Machine-learning estimates (not first-principles results):

ML-r2SCAN+rVV10 run on a-Al2O3-Ta2O5-GeO2 (38.7 mol% GeO2 and 22.6 mol% Ta2O5, balance Al2O3) (remark: a learned potential made the glass) finished: elastic modulus = 104 GPa
ML-r²SCAN run on Ag2CaTiSe4 in I-42m finished: enthalpy of formation = -0.98 eV per atom
ML-HSE06 with spin–orbit coupling run on interface of InGaSb (In content 12.5%) with GaAsSb (Sb content 43.75%) grown on InP(001) (remark: this method failed a lab check) finished: Ec(GaAs0.5625Sb0.4375) - Ec(In0.125Ga0.875Sb) = -0.34 eV
ML-r2SCAN+rVV10 run on Fr2Al2Sb2O7 in P-3m1 finished: enthalpy of formation = -2.35 eV per atom
ML-r2SCAN+rVV10 run on P63/mmc Mo2GaC(0001) on 4H SiC(0001)B, fit 3 (remark: this method failed a lab check) finished: interfacial work of separation = 5.43 J/m^2
ML-r2SCAN+U run on Mn2FeTe3O9 in P63 finished: estimated band gap = 2.28 eV
ML-r²SCAN run on Li4CdSe3(010) in Imm2 finished: ionisation energy = 5.58 eV
ML-r2SCAN+rVV10 run on Ca2Sn in P4/n finished: bulk modulus B0 = 33.4 GPa
ML-r2SCAN+rVV10 run on amorphous K2O-doped Nb2O5 (19 mol% K2O) (remark: a learned potential made the glass) finished: elastic modulus = 52.2 GPa
ML-r2SCAN+rVV10 run on cubic AlP (110) deposited on cubic BaSnO3 (110), fit 2 (remark: this method failed a lab check) finished: interfacial work of separation = 1.89 J/m^2
ML-r2SCAN+rVV10 run on 1L MoSe2 in contact with Nb2CS2 finished: unrelaxed interfacial cleavage energy = 0.37 J/m^2
ML-DD-RSH-CAM run on SrGe2As2 in P42mc, Ge vacancy (remark: further charges may be stable) finished: donor level (+1/0) above Ev = 0.01 eV
ML-r2SCAN+U run on PbCa7Mn5Ti3O23 in P1 finished: plasma frequency = 1.10 eV
ML-r²SCAN run on Hf2O3S in Pcca finished: mh = 0.96 m_0
ML-r2SCAN+rVV10 run on 1L MoS2 in contact with Cr (110) finished: unrelaxed interfacial cleavage energy = 2.08 J/m^2
ML-r²SCAN run on Pd, dilute Fe solute finished: solution energy relative to the elemental solute = -0.81 eV